## SmY₂TlSiCl₈ in Pnnm, #58
ML-r2SCAN+rVV10 results
conduction-band effective mass: 1.54 m0

## LaHPo in P6̄m2, #187
ML-DFT-r2SCAN results
conduction-band effective mass: 0.40 m0